Machine-learning estimates, not calculations

Calculations on NbSi₂(101̄0) (P6₂22)/K₂O(111) (Fm3̄m) with ML-estimated r²SCAN+rVV10 (remark: this method failed a lab check: work of separation) yield an ideal work of separation (W_sep) of 1.46 J m-2.

Calculations on Be(101̄0) (P6₃/mmc)/Xe(111) (Fm3̄m) with ML-estimated r²SCAN+rVV10 (remark: this method failed a lab check: work of separation) yield an ideal work of separation (W_sep) of 0.2 J m-2.

With ML-estimated r²SCAN+rVV10, we obtain for Co₂FeGa(100) (Fm3̄m)/PdSb₂(100) (Pa3̄) an ideal work of separation (W_sep) of 2.47 J m-2.

Calculations on TiAl(101) on polar orthorhombic hafnia-structured HfO₂(100) with ML-estimated r²SCAN+rVV10 (remark: this method failed a lab check: a work of adhesion's change between two substrates) yield a separation work of 1.86 J m-2.